Output of a DFT surrogate (not simulated directly):

Re(0001)/BaO(001) (rock salt type) was studied in ML-r²SCAN+rVV10 (remark: this method failed a lab check), where its work of separation equals 1.03 J/m^2. Within ML-r²SCAN+rVV10, Mg4HgS5 [Cmc21] (remark: without LO-TO splitting) is found to have a highest-frequency Γ mode without LO–TO splitting of 380 1/cm. ZnSiTeO<sub>6</sub> [P312, trigonal] (at 300 K) was studied in ML-r²SCAN, where its isotopically pure κ<sub>ph</sub> equals 9.0 W/m-K. Al<sub>Mg</sub> in MgHfN<sub>2</sub> [I-42d, tetragonal] was studied in ML-DD-RSH-CAM (remark: further charges may be stable), where its donor level (1+/0) above E<sub>v</sub> equals 4.08 eV. Within ML-r²SCAN+rVV10, CaMg<sub>2</sub>As<sub>2</sub>(10-11)/BaZrO<sub>3</sub>(100) (remark: this method failed a lab check) is found to have a work of separation of 1.36 J/m^2. the SrZrO<sub>3</sub>/LaGa<sub>0.75</sub>Sc<sub>0.25</sub>O<sub>3</sub> interface, pseudomorphic on PbSnO<sub>3</sub>(001) was studied in an ML model of a dielectric-dependent hybrid+SOC (remark: this method failed a lab check), where its valence band offset (first layer relative to the second layer) equals -0.52 eV. AgLiV<sub>2</sub>Mo<sub>2</sub>O<sub>12</sub> [P1, triclinic] was studied in ML-r²SCAN, where its r2SCAN-calculated ε<sub>inf</sub> equals 5.50. amorphous Fe–Co–B alloy (60 at.% Fe, 25 at.% Co and 15 at.% B) was studied in ML-r²SCAN (remark: a learned potential made the glass), where its material density equals 7.72 g/cm³. monolayer HfSe2 on CoSi2(111) was studied in ML-r²SCAN+rVV10 with HSE06 band edges (remark: this method failed a lab check), where its n-SBH equals 0.29 eV. TiIr<sub>9</sub>Pd<sub>3</sub>Se<sub>26</sub> [P-6, hexagonal] was studied in ML-HSE06, where its predicted energy band gap equals 0.00 eV. the Ar(100)/Sr<sub>3</sub>Sn<sub>2</sub>O<sub>7</sub>(100) heterojunction was studied in ML-r²SCAN+rVV10 with HSE06 band edges, where its valence band offset (film relative to the substrate) equals -5.65 eV. Within ML-r²SCAN, a (010)-oriented RbAgI<sub>2</sub> surface [C2/c, monoclinic] is found to have a surface energy σ of 0.11 J/m^2. Within ML-r²SCAN, quasi-harmonic to first order, CrCoC<sub>2</sub> [I4<sub>1</sub>/amd, tetragonal] is found to have a direction-averaged linear expansion coefficient α<sub>L</sub>(300 K) computed with the r2SCAN functional of 7.4 ×10⁻⁶ K⁻¹. Fm-3m NdTe(100) on R-3m Bi2Se3(0001) was studied in ML-r²SCAN+rVV10 with HSE06 band edges (remark: this method failed a lab check; 4f levels left out), where its n-SBH equals -0.97 eV. the SiSn (Sn fraction 0.09375)/SiGe (Ge fraction 0.9375) interface, pseudomorphic on GaAs(001) was studied in ML-HSE06+SOC (remark: this method failed a lab check), where its valence band offset (first layer relative to the second layer) equals -0.43 eV. Within ML-r²SCAN+rVV10, amorphous Ta83Ge9Ba8 oxide (remark: a learned potential made the glass) is found to have a material density of 7.12 g/cm³. a-Sn–Sb–Se–S (9 at.% Sn, 34 at.% Sb, 48 at.% Se and 9 at.% S) was studied in an ML model of a learned potential, where its mass density ρ<sub>m</sub> equals 5.14 g/cm³. Within ML-HSE06, NaNbO<sub>3</sub> (sodium niobium oxide) [Cmc2<sub>1</sub>, orthorhombic] is found to have a predicted energy band gap of 4.01 eV. Mg<sub>Be</sub> in Be<sub>21</sub>Zn<sub>9</sub>Cu<sub>4</sub>O<sub>32</sub> [P3m1, trigonal] was studied in ML-HSE06 (remark: further charges may be stable), where its acceptor level (0/1−) above E<sub>v</sub> equals 3.00 eV. Within ML-HSE06+SOC, the In<sub>0.125</sub>Ga<sub>0.875</sub>As<sub>0.8125</sub>P<sub>0.1875</sub>/AlAsP (P fraction 0.6875) interface, pseudomorphic on In<sub>0.3125</sub>Ga<sub>0.6875</sub>P(001) (remark: this method failed a lab check) is found to have a conduction band offset (second layer relative to the first layer) of -0.24 eV. Within ML-r²SCAN, Dion–Jacobson RbSr<sub>2</sub>Ta<sub>3</sub>O<sub>10</sub> is found to have a r2SCAN-calculated ε<sub>inf</sub> of 3.92. Within ML-r²SCAN, Ag<sub>2</sub>CdSiS<sub>4</sub> [I-42m, tetragonal] (at 300 K) is found to have an isotopically pure κ<sub>ph</sub> of 0.75 W/m-K. NiAl(110)/CaMoO<sub>4</sub>(112) (scheelite type) was studied in ML-r²SCAN+rVV10 (remark: this method failed a lab check), where its work of separation equals 0.70 J/m^2. CsAl<sub>4</sub>O(OH)<sub>3</sub>F<sub>8</sub> [Cm, monoclinic] was studied in ML-r²SCAN, where its predicted energy band gap equals 6.30 eV.